{"formula": "CuGeAsS", "sg": "R3m", "case": "Mg on Cu's site", "xc": "ML-r²SCAN with HSE06 band edges", "remark": "further charges may be stable", "transition level ε(+1/0) measured from the VBM [eV]": 0.39}
{"formula": "ordered ScSb0.75As0.25", "sg": "No. 65", "xc": "ML-DFT-r2SCAN", "bulk modulus K [GPa]": 74}
{"formula": "Sb6H12N2", "sg": "P-1", "case": "H vacancy", "xc": "ML-r²SCAN+rVV10 with HSE06 band edges", "remark": "further charges may be stable", "transition level ε(+1/0) measured from the VBM [eV]": 0.68}
{"formula": "R-3 CrI3(0001) on P42/mnm GeO2(100)", "xc": "ML-r²SCAN+rVV10 with HSE06 band edges", "ΔE_v (CrI3 relative to GeO2) [eV]": 3.34}
{"formula": "NiAl(110) on TiO2(001) (brookite structure)", "xc": "ML-r²SCAN+rVV10", "remark": "this method failed a lab check", "reversible work per unit area to separate the interface into two free surfaces [J/m2]": 1.12}
{"formula": "BaBeSiAs3", "sg": "No. 38", "xc": "ML-r²SCAN+rVV10", "shear modulus μ [GPa]": 29.4}
{"formula": "Si0.0625Ge0.9375/Si0.6875Ge0.25Sn0.0625 on Si0.5Ge0.5(001)", "xc": "ML-HSE06 + spin-orbit coupling", "remark": "this method failed a lab check", "ΔE_c (Si0.6875Ge0.25Sn0.0625 relative to Si0.0625Ge0.9375) [eV]": -0.32}
{"formula": "amorphous Al2O3 covered by crystalline TaC, with 7 interfacial O atoms per nm²", "xc": "ML-DFT-r2SCAN", "remark": "a learned potential made the glass", "work of adhesion W_ad for rigid separation [J/m2]": 1.79}
{"formula": "Ta4Fe11Si3C3", "sg": "No. 2", "xc": "ML-DFT-r2SCAN", "Drude plasma frequency [eV]": 1.50}
{"formula": "Cr4GeC2S", "sg": "No. 187", "xc": "ML-DFT-HSE06", "predicted bandgap energy [eV]": 0.00}
{"formula": "potassium hexafluorogallate (K3GaF6)", "sg": "No. 14", "case": "(100) surface", "xc": "ML-DFT-r2SCAN", "ionization potential (IP) [eV]": 7.03}
{"formula": "C12H10Cl2KN2O4", "sg": "No. 2", "xc": "ML-r²SCAN+rVV10", "effective mass of holes [m_0]": 9.7}